Surrogate-model predictions

Q: What does ML-HSE06 hybrid DFT give for Te migration by the vacancy mechanism in ZrO2 (space group P42/nmc) (tetragonal, on O's site, paired with a vacancy of O, charge -2)?
A: The migration barrier is 3.51 eV.

Task: estimate the ML-predicted r2SCAN meta-GGA result for N migration by the interstitial mechanism in CaF2 (space group Fm-3m) (fluorite-type, charge -3).
Answer: migration barrier 1.4 eV

Task: estimate the ML-r2SCAN meta-GGA result for Cu migration by the vacancy mechanism in TaN (space group P-6m2) (WC-type, on N's site, paired with a vacancy of N).
Answer: migration barrier 4.55 eV

Q: What does surrogate r2SCAN meta-GGA give for C migration by the interstitial mechanism in GeO2 (space group P3121) (α-quartz, charge +4)?
A: The migration barrier is 1.32 eV.

Task: estimate the ML-estimated r2SCAN meta-GGA result for $\mathrm{Mo_{i}}$ diffusion in zinc-blende BAs (q = +3).
Answer: migration barrier 2.73 eV

Task: estimate the estimated HSE06 hybrid DFT result for $\mathrm{Zr_{i}}$ diffusion in zinc-blende GaSb (q = +2).
Answer: migration barrier 1.67 eV

Task: estimate the surrogate HSE06 hybrid DFT result for B migration by the interstitial mechanism in Y2O3 (space group Ia-3) (bixbyite, charge -1).
Answer: migration barrier 1.94 eV

Task: estimate the ML-estimated r2SCAN meta-GGA result for diffusion of aluminum-site boron via aluminum vacancies in fcc Al.
Answer: migration barrier 1.25 eV

Q: What does ML-predicted r2SCAN meta-GGA give for $\mathrm{Se_{i}}$ diffusion in ordered zinc-blende SiGe (q = -2)?
A: The migration barrier is 1.28 eV.

Task: estimate the ML-predicted r2SCAN meta-GGA result for $\mathrm{As_{i}}$ diffusion in wurtzite AlN (q = +3).
Answer: migration barrier 1.61 eV

Task: estimate the ML-predicted r2SCAN meta-GGA result for diffusion of zinc-site yttrium via zinc vacancies in wurtzite ZnO (q = -1).
Answer: migration barrier 1.32 eV

Task: estimate the ML-estimated r2SCAN meta-GGA result for $\mathrm{Mn_{i}}$ diffusion in zircon-type HfSiO$_4$ (q = 0).
Answer: migration barrier 0.55 eV